Properties predicted by machine learning for possibly hypothetical materials (not calculations).

ML-HSE06 with spin–orbit coupling gives In0.75Al0.25P/Al0.9375Ga0.0625As on Ge(110) (remark: this method failed a lab check) a ΔE_c (Al0.9375Ga0.0625As relative to In0.75Al0.25P) of 0.0 eV.

ML-DD-RSH-CAM gives a Si dopant on a B site in BaAl2O(BO3)2 in R32, rhombohedral (remark: further charges may be stable) a (0/-1) thermodynamic transition level above the valence band edge of 6.9 eV.

ML-r2SCAN with HSE06 band edges predicts that a VSi2/c-BN(001) Schottky contact (remark: this method failed a lab check) has a Schottky barrier height for electrons of 3.0 eV.

ML-r2SCAN+rVV10 gives Cs2CdSiSe4 in I-42m an E_f of -1.1 eV per atom.

ML-RPBE predicts that Y2Rh3Cu5(101) surface in Ibam, orthorhombic has a RPBE adsorption energy of H of -0.6 eV.

an ML model of the study of a defect (r2SCAN, against HSE06's band edges) gives an interstitial Cl atom in SrZnC2N4 in P2, monoclinic (remark: further charges may be stable) an energy of formation of the defect with the Fermi energy at the gap centre, in the growth limit that favours it of 2.7 eV.

ML-DFT (r2SCAN) gives Zr2YP in Cmcm, orthorhombic a Drude plasma energy ħΩ_p of 2.6 eV.

ML-r2SCAN+rVV10 gives monolayer TiS3 on TiN(100) a work of separation without relaxation of 1.1 J/m2.